Q: What does ML-DFT-r2SCAN give for the (010) facet of Sr$_2$Nb$_2$O$_7$ (strontium niobium oxide) (space group C2/m) (from the bulk band edges)?
A: The ionization potential is 5.5 eV.

Q: What does ML-DD-RSH-CAM give for interstitial H in In2Ti2O7 (space group C2/m) (remark: further charges may be stable)?
A: The transition level above valence band (+1/0) is 4.9 eV.

Q: What does ML-r2SCAN+rVV10 give for glassy Si$_{0.67}$Al$_{0.17}$Zn$_{0.16}$O$_{1.75}$ (remark: a learned potential made the glass)?
A: The Young's modulus is 70 GPa.

Task: estimate the ML-DFT-r2SCAN result for Hf$_2$Sc$_2$TaVPt$_{18}$ (space group P4/mmm).
Answer: shear modulus 112 GPa

Task: estimate the ML-DFT-r2SCAN result for RbSn$_3$As$_3$ (rubidium tin arsenide) (space group P2$_1$/c) (calculated at 300 K).
Answer: isotopically pure lattice thermal conductivity 1.0 W/(m K)

Q: What does ML-DD-RSH-CAM give for the N$_\text{O}$ defect in Ba(OH)I (space group Pnma) (remark: further charges may be stable)?
A: The transition level above valence band (+1/0) is 2.7 eV.

Q: What does ML-r2SCAN+rVV10 with HSE06 band edges give for Fm-3m NdSb(100) on P21/c NdCuS2(110) (remark: this method failed a lab check; 4f levels left out)?
A: The electron barrier is 0.7 eV.

Task: estimate the ML-DFT-r2SCAN result for InSiS$_3$ (space group R$\bar{3}$) (calculated at 300 K).
Answer: isotopically pure lattice thermal conductivity 5 W/(m K)

Q: What does ML-r2SCAN+rVV10 give for the (10$\bar{1}$1) facet of Hg$_2$Cu$_2$Se (mercury copper selenide) (space group R$\bar{3}$m)?
A: The work function is 4.6 eV.

Task: estimate the ML-r2SCAN+rVV10 result for single-layer BiOCl on a Bi(0001) electrode.
Answer: unrelaxed work of separation 0.3 J/m²

Q: What does ML-r2SCAN+rVV10 give for Ag$_3$LiTh$_2$Te$_6$ (silver lithium thorium telluride) (space group C2/m)?
A: The hole mass is 0.6 m_e.

Task: estimate the ML-DFT-r2SCAN result for InNi$_2$N$_3$ (indium nickel nitride) (space group C2).
Answer: shear modulus 38 GPa

Task: estimate the ML-DFT-r2SCAN result for glassy Hf$_{0.5}$Ti$_{0.29}$Te$_{0.21}$O$_2$ (remark: a learned potential made the glass).
Answer: static dielectric constant 20

Q: What does ML-DFT-r2SCAN give for a dilute Si solute in body-centered cubic Mo?
A: The heat of solution from its element is -0.5 eV.

Q: What does ML-r2SCAN+U give for Bi$_3$Mn$_2$O$_7$ (bismuth manganese oxide) (space group Cm)?
A: The mean electron mass is 1.0 electron masses.

Q: What does ML-r2SCAN+rVV10 give for the neutral V$_\text{S}$ defect in C$_{10}$H$_{10}$S$_8$ (space group P$\bar{1}$) (μ_S at the S-rich limit)?
A: The defect formation energy is 0.5 eV.